Surrogate-model predictions for possibly hypothetical materials (not calculations):

Task: estimate the ML-DFT (r2SCAN) result for a dilute Ag solute in W (space group Im-3m).
Answer: heat of solution from its element 2.68 eV